Neither calculated nor measured, every value below is a machine-learned model's estimate of what the named method would find. Some random noise has been added.

Based on ML-DFT (r2SCAN), the segregation energy for a substitutional Se atom at the buried interface of WIr-covered SiGe(001) (remark: an idealized interface) is estimated at about -2.3 eV.
The ML-DFT (r2SCAN) number for the bulk-to-interface transfer energy (dopant energy at the best interface site minus that in the semiconductor) of the Ni interstitial at an interface site in the TiSi/SiGe(001) stack (remark: an idealized interface) is -2.5 eV.
The ML-DFT (r2SCAN) value of the best-site segregation energy (interface minus semiconductor interior) for Hf2Cu on Si(110) with interstitial W at the interface (remark: an idealized interface) is -3.0 eV.
Within ML-DFT (r2SCAN), the segregation energy (best interface site versus semiconductor bulk, negative values favour pile-up) for an interstitial B atom at the junction of ZrNi2Ga and Ge(110) (remark: an idealized interface) comes to about -4.3 eV.
Entry for the SrGe/Si(110) interface with S at a site normally held by Si (remark: an idealized interface): ML-DFT (r2SCAN) interface segregation energy (referenced to the dopant inside the semiconductor, negative if the best interface site attracts it) = -3.3 eV.
If you need the segregation energy per atom (most stable interface position minus a position inside the semiconductor) for an interstitial W atom in the interfacial region of a-Y0.8Al0.2O1.5/Si(001) (remark: an idealized interface; a learned potential made the glass), ML-DFT (r2SCAN) gives -0.4 eV.
As for substitutional Ga on the Si site placed at the TaC-on-Si(110) interface (remark: an idealized interface), the segregation energy (final minus initial energy as the dopant leaves the semiconductor interior for the best interface site) with ML-DFT (r2SCAN) comes out at -0.7 eV.
The ML-DFT (r2SCAN) functional places the interface segregation energy for the Hf_i defect at the buried interface of ScPt-covered Si(111) (remark: an idealized interface) at about -2.4 eV.
The entry for an interstitial Hf atom at the plane of contact between Nb4N5 and Si(001) (remark: an idealized interface) records the ML-DFT (r2SCAN) energy of segregation (dopant at the optimal interface site minus dopant in the semiconductor) as -4.2 eV.
Density functional theory with ML-DFT (r2SCAN) puts the segregation energy (dopant energy at the best interface site minus that inside the semiconductor) for an interface between Gd3Si5 (AlB2 type with ordered vacancies) and SiGe(001) containing substitutional Ga (remark: an idealized interface) at -1.2 eV.
The entry for substitutional Zn on the Si site in the interfacial region of Mo/Si(110) (remark: an idealized interface) records the ML-DFT (r2SCAN) segregation energy (minimum dopant energy over interface sites minus its energy within the semiconductor) as -2.1 eV.
ML-DFT (r2SCAN) puts the bulk-to-interface transfer energy (dopant energy at the best interface site minus that in the semiconductor) for an interstitial Hf atom at an interface site in the NbO/Si(111) stack (remark: an idealized interface) at -3.16 eV.
Within the ML-DFT (r2SCAN) approximation, the best-site segregation energy for the Mg_Si substitutional defect where PdCu3 meets Si(111) (remark: an idealized interface) takes the value about -3.0 eV.
For P substituting for Si at the junction of a-ErLaO3 and Si(001) (remark: an idealized interface; a learned potential made the glass), we find the ML-DFT (r2SCAN) segregation energy per atom (most stable interface position minus a position inside the semiconductor) to be -0.5 eV.
Property: solute segregation energy (energy with the dopant at its preferred interface site less that with it in the semiconductor); system: interstitial Cu placed at the Ru2Si-on-Ge(111) interface (remark: an idealized interface); ML-DFT (r2SCAN) value: about -1.3 eV.
